# Approximate values from a learned model for known or invented materials

1. Fm-3m Au(110) on P42/mnm SnO2(110), fit 2: ML-r²SCAN+rVV10 (remark: this method failed a lab check) work of separation per unit area 1.20 J m⁻²
2. P-3m1 silicon ditelluride (0001)/P4/nmm lanthanum copper oxysulfide (102) stack: ML-r²SCAN+rVV10 (remark: this method failed a lab check) work of separation per unit area 0.56 J m⁻²
3. Fd-3m lutetium titanate (110)/I4/mcm copper dialuminide (211) stack: ML-r²SCAN+rVV10 (remark: this method failed a lab check) work of separation per unit area 1.31 J m⁻²
4. P6₃/mmc Ta₂AlC(0001)/P6₃/mmc barium nickelate (10-10) stack: ML-r²SCAN+rVV10 (remark: this method failed a lab check) work of separation per unit area 3.89 J m⁻²
5. Fm-3m Co2MnSi(110) on P21212 Pd7Se4(110): ML-r²SCAN+rVV10 (remark: this method failed a lab check) work of separation per unit area 2.93 J m⁻²
6. Pm-3n Mo3Si(100) on P42/mnm RuIn3(100): ML-r²SCAN+rVV10 (remark: this method failed a lab check) work of separation per unit area 3.22 J m⁻²
7. Fm-3m SrF2(110) on C2/c ZnSiO3(110): ML-r²SCAN+rVV10 (remark: this method failed a lab check) work of separation per unit area 0.79 J m⁻²
8. P-31m strontium metaantimonate (10-12)/Fd-3m BaSc₂S₄(100) stack: ML-r²SCAN+rVV10 (remark: this method failed a lab check) work of separation per unit area 1.28 J m⁻²
9. P6₃/mmc nickel antimonide (10-11)/Fm-3m lanthanum phosphide (100) stack: ML-r²SCAN+rVV10 (remark: this method failed a lab check) work of separation per unit area 1.84 J m⁻²
10. I-42m copper cadmium tin sulfide (001)/F-43m zinc selenide (100) stack: ML-r²SCAN+rVV10 (remark: this method failed a lab check) work of separation per unit area 1.12 J m⁻²
11. Fd-3m Ge(111) on Pm-3m Ca3SnO(100): ML-r²SCAN+rVV10 (remark: this method failed a lab check) work of separation per unit area 1.57 J m⁻²
12. Aea2 Si₂CN₄(100)/Ia-3 lutetium oxide (110) stack: ML-r²SCAN+rVV10 (remark: this method failed a lab check) work of separation per unit area 1.71 J m⁻²
13. Fm-3m magnesium selenide (100)/I4₁/a zirconium germanate (112) stack, coincidence cell 2: ML-r²SCAN+rVV10 (remark: this method failed a lab check) work of separation per unit area 1.27 J m⁻²
14. Pnma Ca2Sn(100) on C2/c ZrMo2O8(001): ML-r²SCAN+rVV10 (remark: this method failed a lab check) work of separation per unit area 1.68 J m⁻²
15. Fd-3m ZrMo₂(111)/I4/mmm Ca₄As₂O(001) stack: ML-r²SCAN+rVV10 (remark: this method failed a lab check) work of separation per unit area 1.95 J m⁻²
16. P3₂21 silica(01-11)/Fm-3m barium magnesium tungstate (100) stack: ML-r²SCAN+rVV10 (remark: this method failed a lab check) work of separation per unit area 2.02 J m⁻²
17. Pm-3m Ba₃SnO(100)/P-4m2 Si₃Ge(210) [diamond structure (310)] stack: ML-r²SCAN+rVV10 (remark: this method failed a lab check) work of separation per unit area 1.85 J m⁻²
18. F-43m zinc telluride (110)/Im-3 iridium triphosphide (110) stack: ML-r²SCAN+rVV10 (remark: this method failed a lab check) work of separation per unit area 1.23 J m⁻²
19. Fm-3m rhodium(110)/Pm-3n niobium-germanium(100) stack: ML-r²SCAN+rVV10 (remark: this method failed a lab check) work of separation per unit area 5.65 J m⁻²
20. P4/nmm zirconium monosulfide (001)/I-42d silver gallium selenide (101) stack: ML-r²SCAN+rVV10 (remark: this method failed a lab check) work of separation per unit area 0.56 J m⁻²
21. Pnma dinickel silicide (101)/P-3m1 titanium ditelluride (0001) stack: ML-r²SCAN+rVV10 (remark: this method failed a lab check) work of separation per unit area 1.18 J m⁻²
22. I4/mmm Ca₄As₂O(001)/I4/mcm silver tetrafluoroaurate (112) stack: ML-r²SCAN+rVV10 (remark: this method failed a lab check) work of separation per unit area 2.34 J m⁻²
23. Pnma calcium titanate (010)/Fm-3m calcium fluoride (111) stack: ML-r²SCAN+rVV10 (remark: this method failed a lab check) work of separation per unit area 0.96 J m⁻²
24. P42/mnm IrO2(100) on Pnma SrHfO3(010), fit 3: ML-r²SCAN+rVV10 (remark: this method failed a lab check) work of separation per unit area 2.06 J m⁻²
25. Cmcm yttrium monosilicide (010)/P2₁/c barium orthotitanate (001) stack: ML-r²SCAN+rVV10 (remark: this method failed a lab check) work of separation per unit area 0.89 J m⁻²
26. Fm-3m Rh(111) on C2/m MgV2O6(001): ML-r²SCAN+rVV10 (remark: this method failed a lab check) work of separation per unit area 1.23 J m⁻²
27. I-43d yttrium sesquicarbide (100)/F-43m boron nitride (100) stack: ML-r²SCAN+rVV10 (remark: this method failed a lab check) work of separation per unit area 2.71 J m⁻²
28. Fm-3m tantalum carbide (100)/C2/m lutetium pyrosilicate (110) stack: ML-r²SCAN+rVV10 (remark: this method failed a lab check) work of separation per unit area 1.17 J m⁻²
29. I-42d CuGaS2(101) on Fd-3m Ge(110): ML-r²SCAN+rVV10 (remark: this method failed a lab check) work of separation per unit area 1.12 J m⁻²
30. Fddd RuAl₂(001)/Fm-3m triiron aluminide (110) stack: ML-r²SCAN+rVV10 (remark: this method failed a lab check) work of separation per unit area 4.17 J m⁻²
31. Pnma barium iodide (100)/C222₁ Y₃TaO₇(010) stack: ML-r²SCAN+rVV10 (remark: this method failed a lab check) work of separation per unit area 0.78 J m⁻²
32. Fd-3m TiW(110) [bcc (110)]/I4/mcm pentavanadium trisilicide (101) stack: ML-r²SCAN+rVV10 (remark: this method failed a lab check) work of separation per unit area 4.91 J m⁻²